1. Sn (Fd-3m), dilute Hf solute: ML-DFT (r2SCAN) impurity solution energy relative to its pure element 2.01 eV
2. LuTi4P5 (I-43m): ML-DFT (r2SCAN) bulk modulus K 129 GPa
3. amorphous Ta2O5–Al2O3–MgO (50.9 mol% Ta2O5, 27.7 mol% Al2O3, 21.4 mol% MgO): ML-r²SCAN+rVV10 (remark: a learned potential made the glass) tensile modulus 105 GPa
4. chalcopyrite BeGeN2, at T = 300 K: ML-DFT (r2SCAN) monoisotopic lattice thermal conductivity 97 W/(m K)
5. BeAlF5 (C2/c): ML-DFT (r2SCAN) static dielectric constant ε0 4.50
6. monoclinic RbMnO2 (C2/m): ML-r²SCAN+U bulk modulus K 60 GPa
7. hexagonal Ba3ZnO4 (P6_3mc): ML-DFT (r2SCAN) mean κ_lat at 300 K with no phonon–isotope scattering (r2SCAN phonon BTE) 1.68 W/(m K)
8. C40-structured VSi2(0001)/CuZn(110) interface: ML-r²SCAN+rVV10 (remark: this method failed a lab check) work of separation 2.97 J/m^2
9. amorphous As41Se34Si25: ML-r²SCAN+D3 (remark: a learned potential made the glass) formation energy -0.12 eV per atom
10. orthorhombic V3AuN (Cmmm), (0 1 0) surface: ML-DFT (r2SCAN) E_vac − EF 4.59 eV
11. tetragonal Ag2CdSnSeS3 (P4/mmm): ML-DFT (r2SCAN) bulk modulus K 57 GPa
12. rhombohedral La6Mg3Si6Ag4Se8 (R-3m): ML-DFT (PBEsol) bulk modulus K 73 GPa
13. Immm LiC(011) on I4/mmm Pr2O2Se(103): ML-r²SCAN+rVV10 with HSE06 band edges (remark: 4f levels left out) ΔEv (film relative to the substrate) -2.05 eV
14. rock salt-structured LiF(110)/Ru(0001) interface: ML-r²SCAN+rVV10 with HSE06 band edges Schottky barrier to the conduction band 6.19 eV
15. RbTlS2 (I4/mcm): ML-hybrid DFT (HSE06) estimated bandgap 2.29 eV
16. Ho2O2Se(0001) [P-3m1] on YBO3(100) [Cmcm]: ML-r²SCAN+rVV10 (remark: this method failed a lab check) work of separation 1.36 J/m^2
17. tetragonal BaSrScGaSnO3 (P4/nmm): ML-DFT (r2SCAN) bulk resistivity at room temperature 45.2 uOhm cm
18. orthorhombic Ca3Pd2O7 (Cmc2_1), Cr dopant on a Pd site (Cr_Pd): an ML model of the study of a defect (r²SCAN, against HSE06's band edges) (remark: further charges may be stable) energy of formation of the defect with the Fermi energy at the gap centre, in the growth limit that favours it 0.49 eV
19. monolayer ZrSe2 contacted by Cd(0001): ML-r²SCAN+rVV10 with HSE06 band edges (remark: this method failed a lab check) Schottky barrier to the conduction band 0.21 eV
20. Ga5Al3S12 (P1), temperature: 300: ML-DFT (r2SCAN) mean κ_lat at 300 K with no phonon–isotope scattering (r2SCAN phonon BTE) 7.8 W/(m K)
21. GeO2(100) [P4_2/mnm] covered by RbBr(110) [Fm-3m]: ML-r²SCAN+rVV10 with HSE06 band edges ΔEv (film relative to the substrate) 1.38 eV
22. cubic ordered Ga0.875Al0.125P (F-43m), Ni dopant on an Al site (Ni_Al), under the most favorable growth conditions for the defect: ML-r²SCAN with HSE06 band edges (remark: further charges may be stable) formation energy for EF in the middle of the band gap 1.27 eV
23. rhombohedral trifluoride-structured AlF3(10−10)/TiN(001) interface: ML-r²SCAN+rVV10 (remark: this method failed a lab check) work of separation 0.50 J/m^2
24. amorphous As27Ge13Se48Te12: ML-r²SCAN+D3 (remark: a learned potential made the glass) formation energy -0.05 eV per atom
25. monoclinic Ac3BSe6 (Pm), (1 2 1) surface: ML-DFT (r2SCAN) ionisation energy 5.00 eV
26. LiMgPdGa (F-43m): ML-r²SCAN+rVV10 shear modulus μ 42.1 GPa
27. monolayer BiOI on Sc(0001): ML-r²SCAN+rVV10 unrelaxed interfacial cleavage energy 1.22 J/m^2
28. Ba2WS5 (I4mm), (105) surface: an ML model of the study of adsorption in HSE06 (starting from r²SCAN+rVV10's structures) E_ads of OH (HSE06) 0.54 eV
29. hexagonal iridium monosulfide (P-6m2): ML-DFT (r2SCAN) formation energy from the elements -0.11 eV per atom
30. SrCa2BiN (R-3m): ML-DFT (r2SCAN) effective mass of a hole (m*h) 0.261 m_0
31. rhombohedral AgSn28As4Pt16Au7 (R3c): ML-DFT (r2SCAN) free-carrier plasma frequency 3.39 eV
32. Co3Fe/Al2O3, with 7 O/nm² at the interface: ML-DFT (r2SCAN) (remark: a learned potential made the glass) work of separation with slabs frozen at the interface geometry 2.12 J/m^2